Estimates from a network trained on simulations for materials that may not exist (not simulated directly)

formula	space group	case	method	remark	result
InAlGeO5	Pbam	(010) surface, from the bulk band edges	ML-r2SCAN	-	ionization potential (IP) 8.34 eV
crystalline Zr₃Nb/ZrO₂ gate stack, with 4.5 O/nm² at the interface	-	-	ML-r2SCAN	a learned potential made the glass	work of separation W_sep without relaxation 3.63 J/m2
Fr2Ga2As2O7	C2	-	ML-HSE06	-	predicted band gap 5.11 eV
YRu2H6	P-31m	Y migration by the vacancy mechanism, charge: 2, path: the easiest	ML-HSE06 on a learned potential's paths	-	Em 2.48 eV
BaCuFe(AsO₄)₂(O₂)	P-1, #2	(100) face, from the bulk band edges	ML-r²SCAN+U	-	ionization potential (IP) 7.54 eV
TaN (100)/1L MoSi₂N₄	-	-	ML-r²SCAN+rVV10 with HSE06 band edges	this method failed a lab check	Ec − EF at the interface -0.15 eV
(111) LaCu₆Sn surface	Fm-3m, #225	-	ML-r2SCAN	-	r²SCAN adsorption energy of CH₃ 0.43 eV
In (001)/Ca₃SiO (100)	-	-	ML-r²SCAN+rVV10 with HSE06 band edges	this method failed a lab check	Ec − EF at the interface 0.66 eV
TiAl (101)/KO (111), coincidence cell 2	-	-	ML-r²SCAN+rVV10 with HSE06 band edges	this method failed a lab check	Ec − EF at the interface 3.35 eV
Ni₂GeTe₂	P6₃/mmc, #194	-	ML-HSE06	-	predicted band gap 0.00 eV
GaTaO₄	P2/c, #13	one gallium and one tantalum atom with their lattice sites swapped, charge: 0	ML-r2SCAN	-	antisite pair formation energy (nearby sites) 1.09 eV
LaIrC₂	P2, #3	-	ML-r2SCAN	-	free-carrier plasma frequency 1.28 eV